Learned estimates of DFT results for known or invented materials.

[ML-r2SCAN+rVV10] Sn11As4(211) surface (#216): surface energy = 0.7 J/m2